formula & symmetry & theory & result \\
\hline
Y2Ge2O7 & P31m & ML-r²SCAN, quasi-harmonic to first order & mean linear thermal expansion coefficient at 300 K from r2SCAN 3.8 ppm/K \\
CaPt4Sn12 & R-3m & ML-r²SCAN, quasi-harmonic to first order & mean linear thermal expansion coefficient at 300 K from r2SCAN 13.7 ppm/K \\
Cu2BiTe2PS2 & Pmn21 & ML-DFT (r2SCAN) & direction-averaged coefficient of linear thermal expansion (CLTE) at 300 K 13.8 ppm/K \\
Ta5B6 & Cmmm & ML-r²SCAN, quasi-harmonic to first order & mean linear thermal expansion coefficient at 300 K from r2SCAN 5.1 ppm/K \\
Ta2PtO6 & Pc & ML-r²SCAN+U & direction-averaged coefficient of linear thermal expansion (CLTE) at 300 K 2.6 ppm/K \\
Pd2Ge & P-62m & ML-r²SCAN, quasi-harmonic to first order & mean linear thermal expansion coefficient at 300 K from r2SCAN 14.5 ppm/K \\
Zr7Si7Sb6O41 & I-43m & ML-DFT (r2SCAN) & direction-averaged coefficient of linear thermal expansion (CLTE) at 300 K 3.8 ppm/K \\
Ca3Mg6Ti6Zn2O23 & P1 & ML-r²SCAN, quasi-harmonic to first order & mean linear thermal expansion coefficient at 300 K from r2SCAN 9.4 ppm/K \\
ScMg2Sn & P4/mmm & ML-DFT (r2SCAN) & direction-averaged coefficient of linear thermal expansion (CLTE) at 300 K 15.6 ppm/K \\
Sr3Ge & Pmmn & ML-DFT (r2SCAN) & direction-averaged coefficient of linear thermal expansion (CLTE) at 300 K 18.7 ppm/K \\
Zr2Se & P63/mmc & ML-r²SCAN, quasi-harmonic to first order & mean linear thermal expansion coefficient at 300 K from r2SCAN 7.8 ppm/K \\
Ca4AlCuAu12 & P-3m1 & ML-DFT (r2SCAN) & direction-averaged coefficient of linear thermal expansion (CLTE) at 300 K 17.7 ppm/K \\
HTi4N5 & I4/m & ML-r²SCAN, quasi-harmonic to first order & mean linear thermal expansion coefficient at 300 K from r2SCAN 9.9 ppm/K \\
ZrFe9Ge3W9 & P4/m & ML-DFT (r2SCAN) & direction-averaged coefficient of linear thermal expansion (CLTE) at 300 K 6.7 ppm/K \\
CrS & P-6m2 & ML-r²SCAN, quasi-harmonic to first order & mean linear thermal expansion coefficient at 300 K from r2SCAN 14.6 ppm/K \\
Rh2Si & P-62m & ML-DFT (r2SCAN) & direction-averaged coefficient of linear thermal expansion (CLTE) at 300 K 9.2 ppm/K \\
TaInO4 & I41/amd & ML-r²SCAN, quasi-harmonic to first order & mean linear thermal expansion coefficient at 300 K from r2SCAN 3.6 ppm/K \\
Cu4CoO5 & P42/m & ML-r²SCAN, quasi-harmonic to first order & mean linear thermal expansion coefficient at 300 K from r2SCAN 7.1 ppm/K \\
BaMgMnIn2Se6 & Imm2 & ML-r²SCAN+rVV10 & direction-averaged coefficient of linear thermal expansion (CLTE) at 300 K 10.3 ppm/K \\
ordered Rb0.4Na0.6Nb3O8 & Ibam & ML-r²SCAN, quasi-harmonic to first order & mean linear thermal expansion coefficient at 300 K from r2SCAN 6.7 ppm/K \\
Mo2B3 & Cmcm & ML-DFT (r2SCAN) & direction-averaged coefficient of linear thermal expansion (CLTE) at 300 K 6.0 ppm/K \\
TiTaN & Cmmm & ML-r²SCAN, quasi-harmonic to first order & mean linear thermal expansion coefficient at 300 K from r2SCAN 5.5 ppm/K \\
RhS & P63/mmc & ML-r²SCAN, quasi-harmonic to first order & mean linear thermal expansion coefficient at 300 K from r2SCAN 10.9 ppm/K \\
Li7O3 & P63/mmc & ML-DFT (r2SCAN) & direction-averaged coefficient of linear thermal expansion (CLTE) at 300 K 23.9 ppm/K \\
NaCd4P3 & R-3m & ML-DFT (r2SCAN) & direction-averaged coefficient of linear thermal expansion (CLTE) at 300 K 20.1 ppm/K \\
Sc3S4 & C2/m & ML-r²SCAN, quasi-harmonic to first order & mean linear thermal expansion coefficient at 300 K from r2SCAN 11.4 ppm/K \\
Al5Au3 & P63/mcm & ML-DFT (r2SCAN) & direction-averaged coefficient of linear thermal expansion (CLTE) at 300 K 12.9 ppm/K \\
MgSnO3 & R-3 & ML-r²SCAN, quasi-harmonic to first order & mean linear thermal expansion coefficient at 300 K from r2SCAN 7.4 ppm/K \\
PbLa2TeO8 & P-1 & ML-r²SCAN, quasi-harmonic to first order & mean linear thermal expansion coefficient at 300 K from r2SCAN 6.7 ppm/K \\
Ta3As4Se2 & C2/m & ML-r²SCAN+rVV10, quasi-harmonic to first order & mean linear thermal expansion coefficient at 300 K from r2SCAN 8.8 ppm/K \\
CaRuRhSi2 & I-4m2 & ML-r²SCAN, quasi-harmonic to first order & mean linear thermal expansion coefficient at 300 K from r2SCAN 8.4 ppm/K \\
Sr2LaSi4 & Immm & ML-DFT (r2SCAN) & direction-averaged coefficient of linear thermal expansion (CLTE) at 300 K 13.4 ppm/K \\